Machine-learning estimates, not calculations

With ML-r2SCAN+rVV10, we obtain for Ta3Al2C(110)/ZnAl2S4(110) (remark: this method failed a lab check: work of separation) an interfacial work of separation of 2.21 J/m².
Calculations on Y2C(0001)/K2UO4(001) with ML-r2SCAN+rVV10 (remark: this method failed a lab check: work of separation) yield an interfacial work of separation of 1.28 J/m².
Calculations on YGa2(10-11)/NiS(11-20) with ML-r2SCAN+rVV10 yield an interfacial work of separation of 2.1 J/m².
With ML-r2SCAN+rVV10, we obtain for MgI2(0001)/YN(100) an interfacial work of separation of 0.31 J/m².
With ML-r2SCAN+rVV10, we obtain for Pnma NiSi(001) on Pm-3n Mo3Ga(110) an interfacial work of separation of 5.22 J/m².
Calculations on Fm-3m NaCl(100) on Fm-3m BaTe(100) with ML-r2SCAN+rVV10 yield an interfacial work of separation of 0.27 J/m².
With ML-r2SCAN+rVV10, we obtain for CoAl(110)/Ta2B(001) an interfacial work of separation of 4.47 J/m².
With ML-r2SCAN+rVV10, we obtain for Cu2GeTe3(010)/AgBr(100) (remark: this method failed a lab check: work of separation) an interfacial work of separation of 0.37 J/m².
Calculations on cubic CuI(100)/InAs(110) with ML-r2SCAN+rVV10 yield an interfacial work of separation of 0.41 J/m².
Calculations on Nb3B4(101)/Ho(10-11) with ML-r2SCAN+rVV10 yield an interfacial work of separation of 3.95 J/m².
With ML-r2SCAN+rVV10, we obtain for NiF2(100)/SrHCl(001) an interfacial work of separation of 0.33 J/m².
Calculations on NbIr(110)/NbTe2(20-1) with ML-r2SCAN+rVV10 yield an interfacial work of separation of 1.74 J/m².